Rough figures, taken from calculations and perturbed at random

| Compound | Case | Method | Energy lowering upon pairing, C_O(+4) + Ca_Hf(-2) → C_O–Ca_Hf(+2) [eV] |
|---|---|---|---|
| baddeleyite-type HfO2 | Ca-on-Hf substitution and a single C atom replacing O on neighbouring sites | approximate HSE06 | 2.4 |